Si4NiRh5 (P4/mmm, no. 123) / ML-DFT-r2SCAN / 633 nm reflectance 50.9 %
LiNb2In8Cu3Pd2 (R3, no. 146) / ML-DFT-r2SCAN / imaginary part of the relative permittivity at 633 nm 25.4